These calculated values have been blurred a little, so none is exact

approximate hybrid DFT (HSE06) predicts that the fluorine-sulfur pair (F_O–S_O) in monoclinic HfO2 in P21/c (remark: F_O–S_O(+5) may not be converged; a level of F_O–S_O may be missing) has a (+3/+5) CTL above the VBM of 1.09 eV.